Machine-learning estimates, not calculations

P-6m2 WC(10-11)/Fm-3m MgS(100) junction; ML-estimated r2SCAN+rVV10 (remark: this method failed a lab check: work of separation); separation work 1.8 J/m²
I4/mmm Ba$_{2}$PbO$_{4}$(001)/I4/mmm Ba$_{2}$ZnN$_{2}$(001) junction; ML-estimated r2SCAN+rVV10; separation work 1.5 J/m²
Pnma IrGe(011)/C2/c Nb$_{2}$O$_{5}$(100) junction; ML-estimated r2SCAN+rVV10 (remark: this method failed a lab check: work of separation); separation work 0.8 J/m²
Pm-3m SrHg(110)/F-43m AlSb(110) junction; ML-estimated r2SCAN+rVV10 (remark: this method failed a lab check: work of separation); separation work 1.25 J/m²
P4/mmm TiAl(001) on Cmcm Zr3AlN(001); ML-estimated r2SCAN+rVV10; separation work 3.86 J/m²
P-42$_{1}$m BaTe$_{3}$(001)/Fm-3m LiF(100) junction; ML-estimated r2SCAN+rVV10; separation work 0.16 J/m²
Pa-3 PdAs$_{2}$(110)/P6$_{3}$/mcm Ti$_{5}$Si$_{3}$(10-10) junction; ML-estimated r2SCAN+rVV10; separation work 3.23 J/m²
P4$_{2}$/mnm Ti$_{2}$N(210)/P6$_{3}$/mmc Tm(0001) junction; ML-estimated r2SCAN+rVV10; separation work 3.22 J/m²
Im-3m Ta(100)/P6$_{3}$/mmc Ti(0001) junction; ML-estimated r2SCAN+rVV10; separation work 4.34 J/m²
Pm-3n V$_{3}$Sn(100)/Ibam V$_{6}$Si$_{5}$(010) junction; ML-estimated r2SCAN+rVV10; separation work 4.67 J/m²
Fm-3m VN(100)/P6$_{3}$/mmc PtSn(10-10) junction; ML-estimated r2SCAN+rVV10; separation work 1.04 J/m²
Pm-3m SrHg(110)/Pnma ZrGe(110) junction; ML-estimated r2SCAN+rVV10; separation work 1.58 J/m²
Pm-3m Cu$_{3}$Au(100)/R-3m CuAlO$_{2}$(01-12) junction; ML-estimated r2SCAN+rVV10 (remark: this method failed a lab check: work of separation); separation work 1.42 J/m²
P2$_{1}$3 ZrOS(100)/Pm-3m SrTiO$_{3}$(110) junction; ML-estimated r2SCAN+rVV10; separation work 1.78 J/m²
Fm-3m Rh(110)/Pm-3m Sc$_{3}$InN(100) junction; ML-estimated r2SCAN+rVV10; separation work 4.22 J/m²
I41md TaAs(001) on P2/c MgWO4(010); ML-estimated r2SCAN+rVV10 (remark: this method failed a lab check: work of separation); separation work 2.41 J/m²